Machine-learning estimates, not calculations

According to ML-predicted DFT-HSE06, N replacing O adjacent to Ba replacing Zr in m-ZrO$_2$ has a complex binding energy for $\mathrm{Ba_{Zr}}$[−2] + $\mathrm{N_{O}}$[−1] → ($\mathrm{Ba_{Zr}}$-$\mathrm{N_{O}}$)[−3] (positive = bound) of -0.72 eV.